Learned estimates of DFT results (not first-principles results).

Q: What does ML-r2SCAN+rVV10 with HSE06 band edges give for Sb(0001) on Sr-terminated SrZrO3(101) (orthorhombic perovskite type)?
A: The electron barrier is 3.15 eV.

Task: estimate the ML-r2SCAN+U result for a neutral lanthanum vacancy defect in orthorhombic La4310 in Cmce (at the La-rich extreme).
Answer: formation energy 10.30 eV

Q: What does ML-r²SCAN give for monoclinic gadolinium pyrosilicate in P2_1/c?
A: The static dielectric constant is 11.5.

Q: What does ML-r²SCAN give for trigonal Hf2Ni9Sn in P-3m1?
A: The formation energy is -0.37 eV per atom.

Q: What does ML-r2SCAN+rVV10 with HSE06 band edges give for Cl on Se's site in GeSe in Pnma (in the growth that favours it most) (remark: further charges may be stable)?
A: The formation energy with Fermi level in mid gap is 0.82 eV.

Q: What does ML-r2SCAN0 give for monoclinic Sr2VO(PO4)2 in Cc?
A: The static dielectric constant is 11.3.

Task: estimate the ML-r²SCAN result for a dilute Y solute in W in Pm-3n.
Answer: heat of solution from its element 2.91 eV

Q: What does ML-r2SCAN+rVV10 give for Ni(111) on PtSi(011) (MnP type) (remark: this method failed a lab check)?
A: The work of separation is 3.35 J/m².